Estimated by a model fitted to DFT

Compound; Case; Theory; Remark; Transition level above valence band (+4/+3) [eV]
wurtzite AlN; B on Al's site next to P on N's site; ML-HSE06; shallow levels aren't counted; 0.32